Surrogate-model predictions for known or invented materials (not calculations)

formula  symmetry  system  functional  remark  result
Ga0.875Al0.125Sb/In0.5625Ga0.4375As0.9375Sb0.0625 heterojunction on a (001) GaSb substrate  -  -  ML-HSE06 + SOC  this method failed a lab check  valence band step from In0.5625Ga0.4375As0.9375Sb0.0625 to Al0.125Ga0.875Sb 0.31 eV
amorphous Ge42Sb4Se41Te13  -  -  ML-DFT (r2SCAN)  a learned potential made the glass  ε(0) 21.5
(001)-oriented CaSn(CO3)2 surface  No. 14  -  ML-r2SCAN+rVV10  -  E_surf 0.40 J/m^2
Ti  P63/mmc  dilute Ge solute  ML-DFT (r2SCAN)  -  heat of solution with respect to the pure elemental solute -1.35 eV